Machine-learning estimates for real and hypothetical materials

an ML model of the study of a defect (r²SCAN+rVV10, against HSE06's band edges) gives a chromium dopant on a zirconium site in rhombohedral SnZrO₃ (#148) (remark: further charges may be stable) a defect's formation energy in mid-gap, under the growth that favours it of 0.2 eV.
an ML model of the study of a defect (r²SCAN, against HSE06's band edges) gives interstitial Bi in Mg2C3 (Pnnm) (remark: further charges may be stable) a defect's formation energy in mid-gap, under the growth that favours it of 5.9 eV.
ML-r²SCAN+rVV10 with HSE06 band edges predicts that a vacant tellurium site in monoclinic SnHgNa₂Te₂Se₂ (#5) (at the defect's most favorable μ limit) (remark: further charges may be stable) has a formation energy with Fermi level in mid gap of 1.2 eV.
ML-r²SCAN with HSE06 band edges gives a vacant tellurium site in orthorhombic HfCuTlTe₃ (#63) (at the defect's most favorable μ limit) (remark: further charges may be stable) a formation energy with Fermi level in mid gap of 2.0 eV.